A fitted model's guesses (not calculations):

ML-HSE06 hybrid DFT predicts that amorphous As88Ta12 oxide (remark: a learned potential made the glass) has a predicted gap with tail states of 4.4 eV. ML-HSE06 hybrid DFT gives amorphous Si79Y21 oxide (remark: a learned potential made the glass) a predicted gap with tail states of 5.9 eV. ML-r²SCAN+D3 predicts that amorphous As₄₉Te₅₁ (remark: a learned potential made the glass) has a predicted gap without tail states of 1.0 eV. ML-HSE06 hybrid DFT predicts that amorphous Si₀.₅Al₀.₃₄Sr₀.₁₆O₁.₁₃₃N₀.₃₅₈ (remark: a learned potential made the glass) has a predicted gap with tail states of 4.4 eV. ML-r²SCAN+D3 gives amorphous Ge₂₅Te₆₈Se₇ (remark: a learned potential made the glass) a predicted gap without tail states of 1.0 eV. ML-r2SCAN meta-GGA predicts that amorphous Sb59La23Al18 oxide (remark: a learned potential made the glass) has a predicted gap with tail states of 3.0 eV. ML-HSE06 hybrid DFT gives amorphous Sb₃₂Ge₂₂As₁₃S₃₃ (remark: a learned potential made the glass) a predicted gap without tail states of 1.6 eV. ML-r2SCAN meta-GGA gives amorphous La₀.₆₈Si₀.₃₂O₁.₄₆₈N₀.₁₂₈ (remark: a learned potential made the glass) a predicted gap with tail states of 3.7 eV. ML-r2SCAN meta-GGA predicts that amorphous Si₀.₉₅Y₀.₀₅O₁.₀₅N₀.₆₁₇ (remark: a learned potential made the glass) has a predicted gap with tail states of 3.5 eV. ML-r²SCAN+D3 gives amorphous Sb₃₂Ga₁₈Te₃₅Se₁₅ (remark: a learned potential made the glass) a predicted gap without tail states of 1.2 eV. ML-HSE06 hybrid DFT predicts that amorphous Ge₄₂Te₃₃S₂₅ (remark: a learned potential made the glass) has a predicted gap without tail states of 1.6 eV. ML-r2SCAN meta-GGA gives amorphous 60.5SiO₂-16.3Y₂O₃-23.3TiO₂ (mol%) (remark: a learned potential made the glass) a predicted gap with tail states of 3.4 eV. ML-r²SCAN+D3 gives amorphous Sb10Si14Se76 (remark: a learned potential made the glass) a predicted gap without tail states of 1.6 eV. ML-r2SCAN meta-GGA gives amorphous S90Y10 oxynitride with 33% N (remark: a learned potential made the glass) a predicted gap with tail states of 3.0 eV. ML-HSE06 hybrid DFT gives amorphous Mg oxynitride with 35% N (remark: a learned potential made the glass) a predicted gap with tail states of 2.7 eV. ML-HSE06 hybrid DFT predicts that amorphous Ge₁₄As₁₆Te₃₈S₃₂ (remark: a learned potential made the glass) has a predicted gap without tail states of 1.8 eV. ML-r2SCAN meta-GGA predicts that amorphous 72.3SiO₂-13La₂O₃-14.7TiO₂ (mol%) (remark: a learned potential made the glass) has a predicted gap with tail states of 3.5 eV. ML-HSE06 hybrid DFT predicts that amorphous As36Ga4Se26S34 (remark: a learned potential made the glass) has a predicted gap without tail states of 2.3 eV. ML-HSE06 hybrid DFT gives amorphous Ge35Se65 (remark: a learned potential made the glass) a predicted gap without tail states of 2.1 eV. ML-r2SCAN meta-GGA predicts that amorphous Si₀.₆₉Al₀.₂₆Ti₀.₀₅O₁.₅₅₂N₀.₂₁₂ (remark: a learned potential made the glass) has a predicted gap with tail states of 2.7 eV. ML-HSE06 hybrid DFT predicts that amorphous Si₁₈Ge₁₀Se₃₆S₃₆ (remark: a learned potential made the glass) has a predicted gap without tail states of 2.9 eV. ML-HSE06 hybrid DFT predicts that amorphous Ge24Sb9Se39S28 (remark: a learned potential made the glass) has a predicted gap without tail states of 2.5 eV. ML-HSE06 hybrid DFT predicts that amorphous Si₂₂Sb₁₃Se₆₅ (remark: a learned potential made the glass) has a predicted gap without tail states of 2.6 eV. ML-HSE06 hybrid DFT gives amorphous Sb₂₇Si₂₆Ga₄Se₄₃ (remark: a learned potential made the glass) a predicted gap without tail states of 1.8 eV.